# Surrogate-model predictions for materials that may not exist (not simulated directly)

Within ML-HSE06 with spin-orbit coupling where it matters, averaged at 300 K, over all directions, Sc₂TaH₂C₃F in P6₃mc is found to have a direction-averaged hole mass from HSE06 of 0.56 mₑ.
HfBa₂Se₄ in P2₁/m was studied in ML-r2SCAN+rVV10, where its effective mass of holes equals 1.06 mₑ.
Mo₈Fe₄KCs₃O₃₂ in P4₂cm was studied in ML-r2SCAN meta-GGA, where its effective mass of holes equals 12.4 mₑ.
Within ML-r2SCAN meta-GGA, InSrSbO in P6₃mc is found to have an effective mass of holes of 0.40 mₑ.
K₃Bi₁₂H₁₂Cl in R-3m was studied in ML-r2SCAN meta-GGA, where its effective mass of holes equals 0.50 mₑ.
Within ML-r2SCAN+rVV10, SnAgLaSe₃ in P2₁/m is found to have an effective mass of holes of 0.85 mₑ.
CuCd₂V₃P₆O₂₄ in P1 was studied in ML-r2SCAN+U, where its effective mass of holes equals 17.8 mₑ.
Within ML-r2SCAN+rVV10, GeS in P4/m is found to have an effective mass of holes of 0.82 mₑ.
Ba₉As₂Se₆ in Cmcm was studied in ML-HSE06 + spin-orbit coupling, where its effective mass of holes equals 1.27 mₑ.
Mg₂Rb₃I₂Br₅ in P3 was studied in ML-r2SCAN+U+rVV10, where its effective mass of holes equals 3.17 mₑ.
Gd2YH3O3 in Imm2 was studied in ML-r2SCAN meta-GGA, where its effective mass of holes equals 1.19 mₑ.
Within ML-r2SCAN+rVV10, Y12Cu4Sn3GeSe28 in C2/c is found to have an effective mass of holes of 2.61 mₑ.
Within ML-r2SCAN+rVV10, Sr6As3Br2Cl in P-3m1 is found to have an effective mass of holes of 2.00 mₑ.
BiCuCaTeSe₂ in Cmcm was studied in ML-r2SCAN meta-GGA, where its effective mass of holes equals 0.78 mₑ.
Be₂TeS in Pna2₁ (carriers: holes) was studied in ML-HSE06 with spin-orbit coupling where it matters, averaged at 300 K, over all directions, where its direction-averaged hole mass from HSE06 equals 0.58 mₑ.
Within ML-r2SCAN meta-GGA, K₂CoSe₂O₆ in Cc is found to have an effective mass of holes of 16.8 mₑ.
InErNa₂Se₂O₁₀ in C2/c was studied in ML-r2SCAN meta-GGA, where its effective mass of holes equals 5.1 mₑ.
Within ML-HSE06 + spin-orbit coupling, Ag₂BeTi₃GeTeSe₆ in P-1 is found to have an effective mass of holes of 0.79 mₑ.
Within ML-r2SCAN+rVV10, Cs2PbAt2Cl2 in I4/mmm is found to have an effective mass of holes of 0.47 mₑ.
Within ML-r2SCAN meta-GGA, Pb2MgO3 in Pnma is found to have an effective mass of holes of 1.49 mₑ.
BiHg₂O₃ in Pnn2 was studied in ML-r2SCAN meta-GGA, where its effective mass of holes equals 1.50 mₑ.
Be₄LiP₃ in Cmcm (carriers: holes) was studied in ML-HSE06 with spin-orbit coupling where it matters, averaged at 300 K, over all directions, where its direction-averaged hole mass from HSE06 equals 0.43 mₑ.
Na₃LaCo₃S₁₅As₃ in P6₃/m was studied in ML-r2SCAN+U, where its effective mass of holes equals 4.3 mₑ.
Within ML-r2SCAN meta-GGA, TlCaHfF7 in Cmcm is found to have an effective mass of holes of 5.6 mₑ.
Within ML-r2SCAN meta-GGA, MnCeOS in P4/nmm is found to have an effective mass of holes of 22.1 mₑ.
Within ML-r2SCAN+rVV10, SrAsSe₃ in P2₁/c is found to have an effective mass of holes of 1.85 mₑ.
Within ML-r2SCAN+rVV10, PbMgF4 in Amm2 is found to have an effective mass of holes of 2.22 mₑ.
Cs₃Ce₂MnH₁₈Ir₃ in P312 was studied in ML-r2SCAN meta-GGA, where its effective mass of holes equals 32.0 mₑ.
Within ML-r2SCAN+rVV10, YCuRb₂Br₆ in P-3m1 is found to have an effective mass of holes of 6.5 mₑ.
Within ML-r2SCAN+rVV10, GaMgAgTe₃ in Cm is found to have an effective mass of holes of 0.50 mₑ.
C12H8F3Cs3Si in P-1 was studied in ML-r2SCAN+rVV10, where its effective mass of holes equals 6.9 mₑ.
Mg(IO3)2 in P21 was studied in ML-r2SCAN meta-GGA, where its effective mass of holes equals 5.2 mₑ.